formula & space group & functional & result \\
\hline
HfMg$_4$SnTi$_3$ & P4mm & ML-r²SCAN & C$_{abs}$/V of a small sphere in water (700–1350 nm) 3.91 μm²/μm³ \\
F$_8$Fe$_2$Sr & C2 & ML-r²SCAN+U & Young's modulus 64 GPa \\